# Neural-network predictions for materials that may not exist

Q: What does ML-r2SCAN+rVV10 with HSE06 band edges give for a Fm-3m Au (100)/I41/a BaWO4 (101) stack (remark: this method failed a lab check)?
A: The Schottky barrier height for electrons is 3.54 eV.

Q: What does ML-DFT (r2SCAN) give for orthorhombic Y6Rh5 (001) (Immm, no. 71)?
A: The surface energy σ is 1.26 J/m².

Q: What does an ML model of a dielectric-dependent hybrid + spin-orbit coupling give for KTaO3/Sr0.5Pb0.5HfO3 on KNbO3(001) (remark: this method failed a lab check)?
A: The barrier height for electrons going from KTaO3 to Sr0.5Pb0.5HfO3 is 1.06 eV.

Q: What does ML-r2SCAN+rVV10 give for Au(111) on HfSi(210) (FeB structure) (remark: this method failed a lab check)?
A: The ideal work of separation is 2.63 J/m².

Task: estimate the ML-DFT (r2SCAN) result for SrCdGe2P4 (I-4).
Answer: effective mass of a hole (m*h) 0.40 mₑ

Task: estimate the ML-DFT (r2SCAN) result for monoclinic MgSi12Te4S9 (010) (C2, no. 5).
Answer: valence band maximum below the vacuum level 5.25 eV

Task: estimate the ML-r2SCAN+rVV10 result for I4/m Hf5Te4 (110) on top of R-3m KPrO2 (0001), fit 2 (remark: this method failed a lab check).
Answer: ideal work of separation 0.24 J/m²

Task: estimate the ML-DFT (r2SCAN) result for Hg in the Ag matrix (T = 900 K).
Answer: Gibbs free energy of grain boundary segregation -0.12 eV

Task: estimate the ML-r2SCAN with HSE06 band edges result for Ag3Sn on 4H-SiC(0001) (remark: this method failed a lab check).
Answer: Schottky barrier height for electrons 1.40 eV

Task: estimate the ML-r2SCAN+rVV10 result for Fr2Be3S4 (Ibam) (remark: without LO-TO splitting).
Answer: highest optical phonon frequency at Γ 610 cm-1

Task: estimate the ML-DFT (r2SCAN) result for the (0001) surface of ScHfTiB6 (P-6m2).
Answer: workfunction 3.31 eV

Task: estimate the ML-hybrid DFT (HSE06) result for C on N's site in LiAl2TaN4 (Pmn21) (remark: further charges may be stable).
Answer: (+1/0) donor level above the valence band 0.75 eV

Task: estimate the ML-DFT (r2SCAN) result for the a-SiO2/a-HfO2 heterostructure with a ternary oxide interlayer of 50 cation% Ge and 50 cation% Na (remark: a learned potential made the glass; this method failed a lab check; the HfO2 is largely crystalline).
Answer: ΔVth -0.867 V

Task: estimate the ML-DFT (r2SCAN) result for glassy Ge31Si14Se55 (remark: a learned potential made the glass).
Answer: ε(0) 13.3

Q: What does ML-DFT (r2SCAN) give for the (001) surface of Rh4SbTe3 (P-1)?
A: The surface energy σ is 0.65 J/m².

Q: What does ML-DFT (r2SCAN) give for orthorhombic ZnZrO3 (Pnma, no. 62)?
A: The average linear thermal expansion coefficient at room temperature is 8.2 10⁻⁶/K.